crystal; symmetry; system; theory; remark; transition level above valence band (0/-1) [eV]
monoclinic Be2Ge2SbAs3; C2; V_{As} defect; ML-HSE06; further charges may be stable; 0.48
tetragonal CaCu2SiSe4; I-42m; V_{Ca} defect; ML-r2SCAN with HSE06 band edges; further charges may be stable; 0.15
hexagonal CaAl2O4; -; O_{i} defect; ML-HSE06; further charges may be stable; 2.76
orthorhombic SrMnO2(SeO3)F; Pbca; Mo_{Mn} defect; ML-r2SCAN with HSE06 band edges; further charges may be stable; 3.29
CsHgBr2F; P21/m; F vacancy; ML-HSE06; further charges may be stable; 2.49
BaSrAg2Te2F2; P4mm; O on F's site; ML-DD-RSH-CAM; further charges may be stable; 0.10
monoclinic Al2Se5; C2/m; V_{Se} defect; ML-r2SCAN+rVV10 with HSE06 band edges; further charges may be stable; 1.28
MgHfO3; R-3; Hf on Mg's site; ML-r2SCAN with HSE06 band edges; further charges may be stable; 5.94
monoclinic AuAsO4; C2/c; C_{As} defect; ML-r2SCAN with HSE06 band edges; further charges may be stable; 1.73
orthorhombic Ba2BP2F; Pnma; P_{B} defect; ML-HSE06; further charges may be stable; 1.76
monoclinic BaP; C2/m; V_{P} defect; ML-DD-RSH-CAM; further charges may be stable; 1.09
tetragonal BaZnAsF; P4/nmm; N_{As} defect; ML-HSE06; further charges may be stable; 1.15
cubic GaAl3P4; P-43m; C_{P} defect; ML-HSE06; further charges may be stable; 0.08
monoclinic AlAsO4; P21/c; V_{Al} defect; ML-HSE06; further charges may be stable; 1.19
β-In2S3; -; Co_{In} defect; ML-r2SCAN with HSE06 band edges; further charges may be stable; 1.26
monoclinic Ca2BeWO6; C2/m; Nb_{W} defect; ML-r2SCAN with HSE06 band edges; further charges may be stable; 0.93